Estimates for ideal, clean interfaces

compound & theory & remark & work of separation [J/m²] \\
\hline
fcc Co (111)/orthorhombic RuGa2 (001) interface & ML-estimated r2SCAN+rVV10 & this method failed a lab check: work of separation & 3.7 \\
Pm-3m Ti3InN(111) on Pm-3m Pd3Sn(111) & ML-estimated r2SCAN+rVV10 & - & 3.8 \\